Task: estimate the ML-r2SCAN+rVV10 result for HfGeO4(112) covered by Ni(111) (remark: this method failed a lab check).
Answer: work of interfacial separation per unit area 1.90 J/m2

Task: estimate the ML-r2SCAN+rVV10 result for Mo-ended MoC(0001) covered by TiN(001) (remark: this method failed a lab check).
Answer: work of interfacial separation per unit area 2.71 J/m2

Task: estimate the ML-r2SCAN+rVV10 result for TiO2-ended SrTiO3(001) covered by RuAl(110) (remark: this method failed a lab check).
Answer: work of interfacial separation per unit area 1.71 J/m2

Q: What does ML-r2SCAN+rVV10 give for Zr-ended Zr2SnC(0001) covered by Au(111) (remark: this method failed a lab check)?
A: The work of interfacial separation per unit area is 4.19 J/m2.

Q: What does ML-r2SCAN+rVV10 give for TaB(111) covered by Ta(110) (remark: this method failed a lab check)?
A: The work of interfacial separation per unit area is 5.16 J/m2.

Task: estimate the ML-r2SCAN+rVV10 result for V-ended V2AlC(0001) covered by Au(001) (remark: this method failed a lab check).
Answer: work of interfacial separation per unit area 4.33 J/m2

Task: estimate the ML-r2SCAN+rVV10 result for Pb(111) on NbSi2(11−21) (C40 structure) (remark: this method failed a lab check).
Answer: work of interfacial separation per unit area 1.44 J/m2

Task: estimate the ML-r2SCAN+rVV10 result for ScPO4(100) covered by Mo(110) (remark: this method failed a lab check).
Answer: work of interfacial separation per unit area 1.06 J/m2

Task: estimate the ML-r2SCAN+rVV10 result for Ba(110) on OsB2(210) (ruthenium diboride structure) (remark: this method failed a lab check).
Answer: work of interfacial separation per unit area 2.46 J/m2

Task: estimate the ML-r2SCAN+rVV10 result for C-ended MoC(0001) covered by V(110) (remark: this method failed a lab check).
Answer: work of interfacial separation per unit area 6.59 J/m2

Q: What does ML-r2SCAN+rVV10 give for Pd(001) on PdSi(111) (MnP structure) (remark: this method failed a lab check)?
A: The work of interfacial separation per unit area is 4.01 J/m2.

Task: estimate the ML-r2SCAN+rVV10 result for MoB(112) covered by La(111) (remark: this method failed a lab check).
Answer: work of interfacial separation per unit area 3.19 J/m2